Within ML-HSE06, monoclinic C14H18BrNOSe (P21) is found to have a predicted Eg of 4.18 eV.